All values below are estimates from a machine-learned model of what the named method would give, not calculations or measurements. Some random noise has been added.

For the nickel–nitrogen complex (Ni(Si)–N(i)) in diamond cubic Si (Fd-3m), ML-estimated HSE06 hybrid DFT gives the pair binding energy for neutral defects (energy cost of separating the pair) as about 1.29 eV.
The ML-estimated HSE06 hybrid DFT prediction for the pairing energy for neutral pair from neutral constituents (positive = bound) of Ge-site Au next to Ge-site Pd in zinc-blende SiGe (F-43m, No. 216, ordered alloy) is about 0.78 eV.
The ML-estimated HSE06 hybrid DFT result for the pair binding energy for neutral pair from neutral constituents (> 0 is attractive) of a Cr interstitial next to a Mn interstitial in α-quartz GeO$_2$ (#152) is 2.06 eV.
As for the defect in diamond cubic Si (#227) made by adding a single silver interstitial to a vacant site bordered by three Zn in substitutional positions, the interstitial binding energy (relative to the existing neutral cluster and a distant neutral interstitial, positive if bound) with ML-estimated HSE06 hybrid DFT comes out at 3.1 eV.
The value we adopt for the ML-estimated r2SCAN meta-GGA relaxed work of adhesion of an overlayer of Cr(110) on sinoite-type Si2N2O(010) with 4.7e14 atoms/cm² of nitrogen at the buried interface (remark: not checked against measurements) is 2.49 J/m^2.
Density functional theory with ML-estimated r2SCAN meta-GGA puts the dopant segregation energy (best interface site relative to the semiconductor interior, negative if the interface is preferred) for an extra gold atom between lattice sites at the interface that Ge(110) forms with TiSi2 (remark: an idealized interface) at about -2.83 eV.
